Machine-learning estimates for known or invented materials (not calculations):

At the ML-r²SCAN level, a (112̄8)-oriented ZrScSe₂ surface in P6̄m2, hexagonal shows a specific surface energy of 1.05 J m-2.